Crystal	Space group	System	Theory	E$_f$ (close antisite pair) [eV]
AlInO$_3$	Pnma	single In ↔ Al site swap, charge: 0	ML-r2SCAN+U	1.54
TiLaGe	P$\bar{6}$2m	single La ↔ Ti site swap, charge: 0	ML-DFT (r2SCAN)	1.96
GdRhO$_3$	Pnma	single Gd ↔ Rh site swap, charge: 0	ML-DFT (r2SCAN)	3.03
YIrGe$_2$	Immm	single Ge ↔ Ir site swap, charge: 0	ML-DFT (r2SCAN)	2.08
Ca$_2$AgGaBi$_4$	P4/mmm	single Ag ↔ Ga site swap, charge: 0	ML-r2SCAN+rVV10	0.12
NiPd$_2$Te$_2$	Ibam	single Te ↔ Pd site swap, charge: 0	ML-DFT (r2SCAN)	2.42
ordered SnTe$_{0.75}$Se$_{0.25}$	Cmmm	single Sn ↔ Te site swap, charge: 0	ML-r2SCAN+rVV10	1.31
Co$_7$PtGa$_{16}$	Fm$\bar{3}$m	single Co ↔ Pt site swap, charge: 0	ML-DFT (r2SCAN)	-0.04